Machine-learning estimates, not calculations

We ran estimated hybrid DFT (HSE06) on Nb<sub>Hf</sub>-Li<sub>Hf</sub> in monoclinic hafnium oxide in P2<sub>1</sub>/c, No. 14 (remark: shallow levels aren't counted) and found that its transition level above valence band (0/-2) is 1.48 eV.
We ran ML-hybrid DFT (HSE06) on Ca<sub>Zn</sub>-Be<sub>Zn</sub> in InGaZnO<sub>4</sub> (IGZO) in P2/m, No. 10 (an ordered alloy) (remark: shallow levels aren't counted) and found that its transition level above valence band (+1/0) is 0.43 eV.
When La<sub>Zr</sub>-Fe<sub>Hf</sub> in HfZrO<sub>4</sub> (HZO) in Pc, No. 7 (an ordered alloy) is calculated with ML-estimated hybrid DFT (HSE06) (remark: shallow levels aren't counted), the transition level above valence band (-4/-5) is 5.5 eV.
We ran surrogate hybrid DFT (HSE06) on Nb<sub>Al</sub>-F<sub>O</sub> in α-alumina in R-3c, No. 167 (remark: shallow levels aren't counted) and found that its transition level above valence band (-1/-2) is 7.12 eV.
When Re<sub>Si</sub>-Li<sub>Si</sub> in α-quartz silica in P3<sub>2</sub>21, No. 154 is calculated with estimated hybrid DFT (HSE06) (remark: shallow levels aren't counted), the transition level above valence band (+1/0) is 1.85 eV.
When I<sub>N</sub>-As<sub>N</sub> in GaN (gallium nitride) is calculated with ML-predicted hybrid DFT (HSE06) (remark: shallow levels aren't counted), the transition level above valence band (+2/0) is 2.88 eV.